Calculated results with some random noise added

Q: What does approximate r2SCAN give for mobile interstitial Ti in charge state +4 in HfO2 (monoclinic)?
A: The migration barrier (along [1 0 1]) is 2.52 eV.